Surrogate-model predictions

Formula & Theory & Remark & Work of separation [J/m²] \\
\hline
Ba$_2$OTe (001) with an YNi$_2$ (100) overlayer & estimated r2SCAN+rVV10 & this method failed a lab check: work of separation & 1.1 \\
niobium digermanide (10$\bar{1}$0) with a niobium triselenide (001) overlayer & estimated r2SCAN+rVV10 & - & 1.6 \\
thorium monotelluride (111) with a tantalum monoboride (010) overlayer & estimated r2SCAN+rVV10 & - & 2.9 \\
P42/mnm SnO2(100) on P63/mmc MgMoN2(10-10) & estimated r2SCAN+rVV10 & - & 1.6 \\
LiC (011) with a cubic carbon (110) overlayer & estimated r2SCAN+rVV10 & - & 0.5 \\
chrome carbide (001) with a hafnium diboride (11$\bar{2}$0) overlayer & estimated r2SCAN+rVV10 & - & 5.5 \\
magnesium scandium sulfide (100) with a lanthanum bismuthide (100) overlayer & estimated r2SCAN+rVV10 & this method failed a lab check: work of separation & 0.7 \\
dimolybdenum boride (101) with a tantalum hemicarbide (0001) overlayer & estimated r2SCAN+rVV10 & - & 5.7 \\
I4/m Hf5Te4(110) on P42/mnm TiO2(100) & estimated r2SCAN+rVV10 & this method failed a lab check: work of separation & 1.1 \\
magnesium silicide (111) with a MnIr (112) overlayer & estimated r2SCAN+rVV10 & this method failed a lab check: work of separation & 2.7 \\
P4/nmm Ta2Se(001) on P41212 SiO2(001) & estimated r2SCAN+rVV10 & this method failed a lab check: work of separation & 0.9 \\
lead iodide (0001) with a discandium carbide (01$\bar{1}$1) overlayer & estimated r2SCAN+rVV10 & this method failed a lab check: work of separation & 1 \\